ML estimates for materials that may not exist:

[ML-r²SCAN+rVV10] glassy magnesium hafnium silicon oxynitride (Hf/(Mg+Hf+Si) = 0.36, Si/(Mg+Hf+Si) = 0.23, N/(N+O) = 0.07) (remark: a learned potential made the glass): energy of formation = -3.13 eV atom⁻¹
[ML-r²SCAN+rVV10] glassy Ta₀.₂₄In₀.₁₆Te₀.₆ (remark: a learned potential made the glass): energy of formation = -0.27 eV atom⁻¹